Surrogate-model predictions

Task: estimate the ML-predicted r2SCAN+rVV10 result for P6/mmm ThNi2 (10-11)/P6_3/mmc Re (0001).
Answer: interface separation energy 4.06 J m⁻²

Q: What does ML-predicted r2SCAN+rVV10 give for the Li (110)–Si-terminated Mo3Si (110) interface (remark: this method has passed no lab check, and failed one on pairs that react)?
A: The work of interfacial separation per unit area is 2.2 J m⁻².

Task: estimate the ML-predicted r2SCAN+rVV10 result for P6_3/mmc Zr (10-10)/P4/nmm BaHI (001) (remark: this method failed a lab check: work of separation).
Answer: interface separation energy 0.73 J m⁻²

Q: What does ML-predicted r2SCAN+rVV10 give for P4/mmm MnPt(001) on I4/mmm BaO2(001) (remark: this method failed a lab check: work of separation)?
A: The interface separation energy is 3.12 J m⁻².

Q: What does ML-predicted r2SCAN+rVV10 give for Pm-3m HfIr3 (111)/C2/c Nb2O5 (100) (remark: this method failed a lab check: work of separation)?
A: The interface separation energy is 2.13 J m⁻².

Q: What does ML-predicted r2SCAN+rVV10 give for Pmmn RuB2 (110)/Cmc2_1 Sr2Nb2O7 (010) (remark: this method failed a lab check: work of separation)?
A: The interface separation energy is 1.28 J m⁻².

Q: What does ML-predicted r2SCAN+rVV10 give for Fm-3m TiN (100)/F-43m TiCoSb (110) (remark: this method failed a lab check: work of separation)?
A: The interface separation energy is 1.65 J m⁻².

Q: What does ML-predicted r2SCAN+rVV10 give for P4/nmm AcOCl (001)/P4_2/mnm FeGa3 (001)?
A: The interface separation energy is 0.45 J m⁻².

Task: estimate the ML-predicted r2SCAN+rVV10 result for Fm-3m YH2 (110)/P-3m1 Ag2BaS2 (0001) (remark: this method failed a lab check: work of separation).
Answer: interface separation energy 1.58 J m⁻²

Task: estimate the ML-predicted r2SCAN+rVV10 result for P-3m1 Sc2C (01-11)/P-3m1 CaCd2P2 (10-11) (remark: this method failed a lab check: work of separation).
Answer: interface separation energy 1.25 J m⁻²

Task: estimate the ML-predicted r2SCAN+rVV10 result for P63/mmc Ti2AlN(0001) on Pm-3m ErMg(100).
Answer: interface separation energy 3.02 J m⁻²

Task: estimate the ML-predicted r2SCAN+rVV10 result for Pm-3m TbHg (100)/P6/mmm NbB2 (10-11).
Answer: interface separation energy 2.95 J m⁻²

Q: What does ML-predicted r2SCAN+rVV10 give for R-3m KTbS2(10-14) on I4/mmm Bi2O2Se(103)?
A: The interface separation energy is 0.85 J m⁻².

Q: What does ML-predicted r2SCAN+rVV10 give for P2_1/c HfO2 (11-1)/F-43m InAs (110)?
A: The interface separation energy is 0.67 J m⁻².